## molybdenum ditelluride (P6₃/mmc, #194), one molybdenum and one tellurium atom with their lattice sites swapped, charge: 0
ML-r2SCAN+rVV10 results
energy to exchange two nearby atoms: 6.40 eV

## Y4FeAs2S10 (Pbcm), Y and As on each other's sites, charge: 0
ML-r²SCAN results
energy to exchange two nearby atoms: 1.38 eV

## In₂Ba₄O₇ (P2₁/c, #14), one indium and one barium atom with their lattice sites swapped, charge: 0
ML-r²SCAN results
energy to exchange two nearby atoms: 1.65 eV

## Ta₃BiO₉ (Pnma, #62), one bismuth and one tantalum atom with their lattice sites swapped, charge: 0
ML-r²SCAN results
energy to exchange two nearby atoms: 3.25 eV